Machine-learning estimates, not calculations

ML-estimated HSE06 run on monoclinic ZrO2, Ca_Zr-Na_i complex finished: stabilization energy of the pair in Ca_Zr(0) + Na_i(+1) → Ca_Zr–Na_i(+1) = 0.33 eV
ML-predicted HSE06 run on beta-Ga2O3 in C2/m, N substituting for O directly beside the Ag-on-Ga substitution finished: defect-pair binding energy for Ag_Ga(-2) + N_O(0) → Ag_Ga–N_O(-2) = 0 eV
surrogate r2SCAN run on CoSi2, S_Co with a neighbouring V_Co, fluorite-type finished: activation energy for migration = 3.04 eV
surrogate HSE06 run on monoclinic HfO2, interstitially diffusing Fe, q = 0 finished: hopping barrier for long-range diffusion = 2.33 eV
estimated HSE06 run on B1 MgO, complex of Zr replacing a Mg atom and a H interstitial (remark: shallow levels aren't counted) finished: +3/+1 transition level relative to the CBM (downward) = 3.19 eV
ML-predicted HSE06 run on cassiterite (SnO2), nearest-neighbor pair of an extra, interstitial chlorine atom and aluminum substituting for tin finished: charge-neutral pair binding energy = 3.18 eV
ML-HSE06 run on diamond (C), P on C's site next to interstitial H finished: pair binding energy for a Fermi level at mid-gap = 0.21 eV
estimated HSE06 run on crystalline InGaZnO4, with Ga and Zn ordered in rows, complex of Sn substituting for Ga and a Li atom at an interstitial site finished: neutral binding energy = -0.34 eV
ML-r2SCAN run on TiC in Fm-3m, vacancy-mediated Zn diffusion, rock-salt, on C's site, paired with a vacancy of C finished: energy barrier for diffusion (excluding formation) = 4.7 eV
ML-estimated r2SCAN run on α-quartz SiO2, Pd interstitial carrying total charge +2 finished: long-range migration barrier = 0.52 eV
ML-estimated HSE06 run on rhombohedral LaAlO3, 1NN complex of Re substituting for La with the Al vacancy finished: complex binding energy for total charge -3 = 0.37 eV
surrogate HSE06 run on Ge-I, complex of a N atom occupying a Ge site and interstitial F finished: binding energy (positive if they attract) (N_Ge(+1) + F_i(-1) → N_Ge–F_i(0)) = 1.13 eV
ML-HSE06 run on cubic BN, interstitial Na as a nearest neighbour of Se on the N sublattice finished: energy lowering upon pairing, Se_N(+1) + Na_i(0) → Se_N–Na_i(+1) = 0.54 eV
surrogate DFT-HSE06 run on 4H-SiC, complex formed by interstitial vanadium and interstitial manganese finished: binding energy (positive if they attract) (Mn_i(+2) + vanadium_i(+2) → Mn_i–vanadium_i(+4)) = -0.73 eV
ML-predicted HSE06 run on 2H-AlN, complex of Zr in place of one Al atom and interstitial Ni (remark: shallow levels aren't counted) finished: E(+1/0) − E_VBM = 4.31 eV
ML-HSE06 run on orthorhombic Si2N2O, nearest-neighbor pair of a F atom at an interstitial site and substitutional As on the N sublattice finished: complex binding energy with E_F at mid-gap = 0.84 eV
ML-HSE06 run on zinc-blende GaAs, single Mg atom replacing Ga and P on the Ga sublattice on neighbouring sites (remark: shallow levels aren't counted) finished: E(+1/0) − E_VBM = 1.1 eV
ML-predicted HSE06 run on diamond cubic Si in Fd-3m, single As atom replacing Si and one Pd atom in place of a host Si atom side by side (remark: shallow levels aren't counted) finished: charge transition level (0/-1) below the conduction band minimum = 0.12 eV
ML-predicted HSE06 run on hexagonal La2O3 in P-3m1, Cd_La substitutional defect directly beside substitutional Mg on the La site finished: complex binding energy with E_F at mid-gap = 0.11 eV
surrogate HSE06 run on wurtzite ZnO in P63mc, Cl atom at an interstitial site beside a Cu_Zn substitution (remark: shallow levels aren't counted) finished: +1/0 ionization level above the VBM = 1.84 eV
ML-estimated HSE06 run on wurtzite GaN in P63mc, yttrium replacing a gallium atom paired with a vacancy on the nitrogen site (remark: shallow levels aren't counted) finished: location of ε(+1/0) above the valence band edge = 2.7 eV
ML-estimated HSE06 run on ceria (CeO2) in Fm-3m, Ni on Ce's site next to Si on Ce's site finished: energy lowering upon pairing, Ni_Ce(-2) + Si_Ce(0) → Ni_Ce–Si_Ce(-2) = 0.46 eV
ML-HSE06 run on β-Si3N4, 1NN complex of a vacancy left by a missing N atom with Na substituting for Si (remark: shallow levels aren't counted) finished: E(-2/-4) − E_VBM = 5.1 eV
ML-predicted HSE06 run on zinc-blende GaP, Te substituting P and migrating via a P vacancy in the +2 charge state finished: migration energy = 3.01 eV